Machine-learning estimates for known or invented materials (not calculations).

Ni3Cu3Zr9Se8 in I-42d by ML-r²SCAN → DOS(E_F) 0.44 per eV per atom
ZnPd3La4 in Pmm2 by ML-r²SCAN → DOS(E_F) 0.8 per eV per atom
CrBi2Se3 in P4/mmm by ML-r2SCAN+rVV10 → DOS(E_F) 0.34 per eV per atom
Ca3InTe4 in Pmmm by ML-r²SCAN → DOS(E_F) 0.19 per eV per atom
GaAl2Au6 in C2/m by ML-r²SCAN → DOS(E_F) 0.27 per eV per atom
In3Al3Sb4 in P-3m1 by ML-r2SCAN+rVV10 → DOS(E_F) 0.25 per eV per atom
Sr2Pd3Sn5 in Ibam by ML-r²SCAN → DOS(E_F) 0.37 per eV per atom
Pt3Ru2Os10Ni3Cu2 in Cm by ML-r²SCAN → DOS(E_F) 0.7 per eV per atom